Rough figures, taken from calculations and perturbed at random.

Property: segregation energy (from the interior of In0.5Ga0.5P); system: Be in place of Ga or In at the interface of In0.5Ga0.5P on GaAs(001) (1.56×10¹⁴ per cm²); approximate r2SCAN value: about -0.2 eV.
In approximate r2SCAN, the segregation energy (from the interior of AlAs) associated with O_As at the AlAs/GaAs(001) interface (sheet concentration of 1.56×10¹⁴ atoms/cm²) (remark: a nearly equal site gives another shift) is about -0.04 eV.
If approximate r2SCAN is used for the Ge/Si$_{0.25}$Ge$_{0.75}$(001) heterojunction with an interfacial Ge or Si atom replaced by Se (sheet concentration of 0.79×10¹⁴ atoms/cm²) (remark: the alloy is an ordered stand-in), the resulting segregation energy (from the interior of Si0.25Ge0.75) is -0.06 eV.
For Al in place of Ga or In at the interface of In0.5Ga0.5As on InP(001) (1.43×10¹⁴ per cm²), the approximate HSE06 segregation energy (from the interior of InP) is 0.0 eV.
For the segregation energy (from the interior of AlAs) of germanium sitting on aluminum or gallium sites where the AlAs layer meets the underlying GaAs(001) (sheet concentration of 1.56×10¹⁴ atoms/cm²), approximate r2SCAN yields 0.0 eV.
For Cu as an interstitial at the interface of Si0.5Ge0.5 on Si(110) (1.19×10¹⁴ per cm²) (remark: the alloy is an ordered stand-in), the segregation energy (from the interior of Si0.5Ge0.5) expected from approximate HSE06 is about -0.1 eV.
